Approximate values: calculated results with some random noise added.

Method: approximate r2SCAN (VASP, unrelaxed); property: energy of segregation from the bulk; structure: Ga substituting for Si in plane 2 (site 3, 4 Si neighbors) at the a-Ti₀.₃₃Si₀.₆₇/Si interface, sample 1; value: about -0.72 eV.
The approximate r2SCAN (VASP, relaxed) energy of segregation from the bulk for B_Si in the film at the a-Ti₀.₅₀(Si,Ge)0.50/Si₀.₅Ge₀.₅ interface (sample 1, site 2, neighbors: 2 Ti, 3 Ge, 2 Si) is -0.39 eV.
In the case of B for Si in plane 2 (site 5, with 4 Si as neighbours) at a contact of amorphous Ti0.50Si0.50 on Si, wide sample 6, the energy of segregation from the bulk from approximate r2SCAN (VASP, relaxed) is -0.86 eV.
The approximate r2SCAN (VASP, relaxed) functional places the energy of segregation from the bulk for As for Si in plane 4 (site 1, with 4 Si as neighbours) at a contact of amorphous Ti0.33Si0.67 on Si, sample 4 at -0.4 eV.
For a system consisting of P for Si in plane 3 (site 4, with 4 Si as neighbours) at a contact of amorphous Ti0.50Si0.50 on Si, sample 14, the approximate HSE06+SOC energy of segregation from the bulk is about -1.02 eV.
The value we adopt for the approximate r2SCAN (VASP, relaxed) energy of segregation from the bulk of substitutional As on Si site 11 (5 Ti and 2 Si neighbors) in the film of the amorphous Ti₀.₅₀Si₀.₅₀/Si contact (sample 6) is about 0.1 eV.
Approximate r2SCAN (Ansatz, on VASP's structure, spin orbit: False) predicts the energy of segregation from the bulk for Sn for Si in plane 5 (site 1, with 3 Ge and 1 Si as neighbours) at a contact of amorphous Ti0.50(Si,Ge)0.50 on Si0.5Ge0.5, sample 13 to be -0.3 eV.
